Estimates, from a fitted model

# ML-estimated lattice parameter c [Å]; ML-estimated total thermal conductivity [W/(m K)]; ML-estimated Debye temperature [K]; ML-estimated atomic volume [Å³]; ML-estimated formation enthalpy [eV/atom]
barium lanthanum titanium oxide Ba₃La₂Ti₃O₁₂ (No. 189), 12.75 1.41 409 14.1 -3.5
FeBiCl4O (I-4), 11.17 0.90 172 24 -1.2
CaGeAl (No. 191), 4.548 16.0 288 23 -0.52
cesium europium chromium fluoride CsEuCrF₆ (No. 163), 8.76 1.33 226 18.1 -3.5
Tl-Ag compound Tl₂Ag (No. 140), 5.44 31.2 115 24 0.03
samarium iron palladium antimonide Sm₂FePdSb₂ (No. 122), 7.46 2.54 241 22 -0.9
NaH3C3N3O3Br (R3m), 11.44 1.40 280 12.7 -0.76
thulium phosphide TmP₂ (No. 194), 8.00 5.5 353 19.1 -1.1
Tb3AlZnS7 (P63), 5.74 1.09 304 21 -1.9
nickel dysprosium silicide NiDy₂Si₂ (No. 127), 4.274 10.4 373 18.8 -0.9
Sb₄Ag₂O₁₁ (No. 167), 11.72 5.9 380 12.9 -1.3
Eu-Sc-Mn-Sn compound Eu₀.₁Sc₀.₉Mn₆Sn₆ (No. 191), 8.60 7.2 321 17.9 -0.19
La-Cd-Pb compound LaCdPb (No. 194), 9.30 1.49 197 29 -0.54
TbSi2Te2 (I4/mmm), 16.42 9.6 220 26 -0.75
GdBi₂I₀.₀₅Br₀.₉₅O₄ (No. 123), 8.99 1.47 266 17.5 -2.1
NaLaO₂ (sodium lanthanum oxide) (No. 166), 14.95 3.63 379 16.0 -3.0
Ba-Eu-Ga compound Ba₀.₉₈Eu₀.₀₂Ga₄ (No. 139), 11.90 22.8 283 23 -0.43
BaY₀.₂₈Gd₀.₇₂Mg₂O₅ (No. 129), 11.51 2.22 455 13.4 -3.3
lanthanum zinc selenide La₂ZnSe₄ (No. 166), 17.75 1.26 222 26 -1.9
praseodymium aluminum germanide PrAl₂Ge₂ (No. 139), 7.76 27.8 305 22 -0.55
KAl₃Si₂P₆O₂₅ (No. 163), 10.96 2.95 569 12.8 -2.9
niobium vanadium lead carbide NbVPbC (No. 164), 12.69 20.3 293 15.1 -0.33
titanium iron germanide Ti₂Fe₃Ge (No. 194), 6.58 11.9 453 13.2 -0.48
rubidium gold sulfide Rb₃AuS₂ (No. 167), 13.73 0.89 135 35 -1.1